Values estimated by a neural network for materials that may not exist (not first-principles results):

Task: estimate the ML-r2SCAN+rVV10 result for monoclinic Bi₂In₄S₉(001) covered by cubic LaRh₂(110) (remark: this method failed a lab check).
Answer: work of separation 2.4 J/m²

Q: What does ML-DFT-r2SCAN give for ZnGa₂GeN₄ (I4̄2m, tetragonal)?
A: The electronic permittivity by r2SCAN is 5.6.

Q: What does ML-r2SCAN+rVV10 give for Pnma CoB(001) on P63/mcm Sc5Ge3(10-10) (remark: this method failed a lab check)?
A: The work of separation is 4.0 J/m².

Task: estimate the ML-r2SCAN+rVV10 result for cubic InP(110) covered by cubic CoSi₂(111) (remark: this method failed a lab check).
Answer: work of separation 1.4 J/m²

Q: What does ML-DFT-r2SCAN give for LaAlS3 (P21/c)?
A: The static permittivity is 15.

Task: estimate the ML-DFT-r2SCAN result for Mo3Os on Cd2SeTe(110).
Answer: interface energy 1.5 J/m²

Task: estimate the ML-r2SCAN+rVV10 result for a-Nb₀.₇₃Ti₀.₂₇O₂.₃₇ (remark: a learned potential made the glass).
Answer: formation energy -3.0 eV/atom

Q: What does ML-r2SCAN+rVV10 give for amorphous La53Hf40Zr7 oxide (remark: a learned potential made the glass)?
A: The formation energy is -3.8 eV/atom.

Q: What does ML-DD-r2SCANH with spin-orbit coupling give for Ca7PbO8 (I-42m)?
A: The predicted band gap is 3.7 eV.

Q: What does ML-r2SCAN+rVV10 with HSE06 band edges give for the α-cristobalite-structured SiO₂(001)–Cu(111) interface?
A: The electron barrier is 3.4 eV.

Task: estimate the ML-r2SCAN+rVV10 result for Rb₂PuCl₆ (Pm3̄m, cubic) (remark: without LO-TO splitting).
Answer: top optical phonon 300 cm-1

Q: What does ML-DFT-HSE06 give for LaAlO3 (R-3c)?
A: The electronic permittivity is 4.2.

Task: estimate the ML-r2SCAN+rVV10 result for cubic MgO(100) covered by orthorhombic RuSb₂(010) (remark: this method failed a lab check).
Answer: work of separation 0.4 J/m²

Task: estimate the ML-r2SCAN+rVV10 result for the (0001) surface plane of NbPd₃ (R3̄m, rhombohedral).
Answer: work function 4.9 eV

Task: estimate the ML-r2SCAN+U result for the (011) surface plane of Ga₄Mn₂O₉ (F222, orthorhombic).
Answer: surface energy 1.3 J/m2

Q: What does ML-r2SCAN with HSE06 band edges give for the Mg vacancy (VMg) in Mg₃HgS₄ (P4̄3m, cubic) (in the growth regime where the defect forms most readily) (remark: further charges may be stable)?
A: The formation energy with Fermi level in mid gap is 2.2 eV.

Task: estimate the ML-DFT-r2SCAN result for ZnMo₂NiCu₂Cs₃ (Amm2, orthorhombic).
Answer: plasma frequency 2.2 eV

Task: estimate the ML-DFT-r2SCAN result for Hf₃Pt₂Al (Cmmm, orthorhombic).
Answer: shear modulus 47 GPa

Q: What does ML-r2SCAN+rVV10 give for amorphous Ge41In43Te16 (remark: a learned potential made the glass)?
A: The formation energy is 0.0 eV/atom.

Q: What does ML-DFT-r2SCAN give for KBiMoSe₅ (Pmna, orthorhombic)?
A: The energy of formation is -0.6 eV/atom.

Task: estimate the ML-DFT-r2SCAN result for the neutral Rh vacancy (VRh) in La₃RhPd₂ (Cmmm, orthorhombic) (Rh-rich regime).
Answer: defect formation energy 1.5 eV

Q: What does ML-r2SCAN+rVV10 give for a-In₀.₄₈Sn₀.₃₅Ba₀.₁₃Al₀.₀₄O₁.₆₁ (remark: a learned potential made the glass)?
A: The density is 6.4 g/cm³.

Q: What does ML-DFT-r2SCAN give for Ti₃CSe₃ (P2₁/m, monoclinic)?
A: The bulk modulus is 78 GPa.

Q: What does ML-DD-RSH-CAM give for Zr on Sr's site in Sr6ZrO8 (Fm-3m) (remark: further charges may be stable)?
A: The transition level above valence band (+1/0) is 6.3 eV.

Q: What does ML-DFT-PBEsol give for YNiIr (Imma)?
A: The bulk modulus is 179 GPa.

Q: What does ML-DFT-r2SCAN give for the neutral O vacancy (VO) in Th₃IrH₄O₄ (P4/mbm, tetragonal) (O-rich regime)?
A: The defect formation energy is 5.8 eV.

Q: What does ML-r2SCAN+rVV10 give for tetragonal CuAlS₂(110) covered by cubic Rh(110) (remark: this method failed a lab check)?
A: The work of separation is 2.4 J/m².

Q: What does ML-r2SCAN+rVV10 with HSE06 band edges give for O on P's site in CdIn4P4S (R3m) (in the growth that favours it most) (remark: further charges may be stable)?
A: The formation energy with Fermi level in mid gap is 1.4 eV.

Q: What does ML-DFT-r2SCAN give for amorphous Fe62B32C6 (remark: a learned potential made the glass; the modulus is about 15% above a fully relaxed glass's)?
A: The Young's modulus is 220 GPa.

Q: What does ML-DFT-r2SCAN give for a dilute Al solute in body-centered tetragonal In?
A: The heat of solution from its element is 0.6 eV.

Task: estimate the ML-r2SCAN+rVV10 with HSE06 band edges result for the TaN(101̄0) (P6̄2m)/rhombohedral MoS₂(0001) contact (remark: this method failed a lab check).
Answer: electron barrier 0.5 eV

Q: What does ML-r2SCAN with HSE06 band edges give for Ag3In on InAlAs2(001) (remark: this method failed a lab check)?
A: The electron barrier is 0.7 eV.